Estimates for ideal, clean interfaces

{"compound": "trigonal tantalum hemicarbide (011̄1) on a tetragonal Pd₄Se (100) substrate", "method": "ML-estimated r²SCAN+rVV10", "work of separation [J/m²]": 4.05}
{"compound": "R-3c Ni3C(01-12) on P-4m2 CdZnTe2(100) [zincblende (110)]", "method": "ML-estimated r²SCAN+rVV10", "remark": "this method failed a lab check: work of separation", "work of separation [J/m²]": 1.83}
{"compound": "Pm-3m YPt3(110) on Pm-3m HoHg(110)", "method": "ML-estimated r²SCAN+rVV10", "work of separation [J/m²]": 3.75}
{"compound": "orthorhombic Nb₂B₃ (010) on a hexagonal titanium monoselenide (101̄0) substrate", "method": "ML-estimated r²SCAN+rVV10", "work of separation [J/m²]": 2.39}
{"compound": "tetragonal Hf₃Te₂ (001) on a tetragonal barium peroxide (110) substrate", "method": "ML-estimated r²SCAN+rVV10", "remark": "this method failed a lab check: work of separation", "work of separation [J/m²]": 0.33}
{"compound": "Cmcm Fe3Al2Si4(010) on Cmcm ScSi(010)", "method": "ML-estimated r²SCAN+rVV10", "work of separation [J/m²]": 2.71}
{"compound": "rhenium (0001) in contact with titanium disilicide (111) (C54 type)", "method": "ML-estimated r²SCAN+rVV10", "remark": "this method has passed no lab check, and failed one on pairs that react", "work of separation [J/m²]": 3.91}
{"compound": "Pm-3m SrMg(100) on P6/mmm NbAu2(10-11)", "method": "ML-estimated r²SCAN+rVV10", "work of separation [J/m²]": 2.67}
{"compound": "monoclinic Pt₅Se₄ (001) on a cubic nickel monoaluminide (110) substrate", "method": "ML-estimated r²SCAN+rVV10", "work of separation [J/m²]": 1.82}
{"compound": "hexagonal magnesium (0001) on a bcc molybdenum (100) substrate", "method": "ML-estimated r²SCAN+rVV10", "work of separation [J/m²]": 2.68}
{"compound": "rock-salt indium monotelluride (111) on a rhombohedral bismuth (0001) substrate", "method": "ML-estimated r²SCAN+rVV10", "work of separation [J/m²]": 0.66}
{"compound": "P4/mmm NbIr(101) on P63/mmc Hf(0001)", "method": "ML-estimated r²SCAN+rVV10", "work of separation [J/m²]": 4.79}
{"compound": "monoclinic niobium ditelluride (101̄) on a cubic lithium chloride (100) substrate", "method": "ML-estimated r²SCAN+rVV10", "remark": "this method failed a lab check: work of separation", "work of separation [J/m²]": 0.21}
{"compound": "fcc palladium (110) on a trigonal germanium dioxide (101̄1) substrate", "method": "ML-estimated r²SCAN+rVV10", "remark": "this method failed a lab check: work of separation", "work of separation [J/m²]": 1.93}
{"compound": "tetragonal V₃B₂ (201) on a cubic barium zirconate (110) substrate", "method": "ML-estimated r²SCAN+rVV10", "remark": "this method failed a lab check: work of separation", "work of separation [J/m²]": 2.57}
{"compound": "CrB-type tantalum monoboride (010) on an ε-Cu₁₅Si₄ (110) substrate", "method": "ML-estimated r²SCAN+rVV10", "work of separation [J/m²]": 4.49}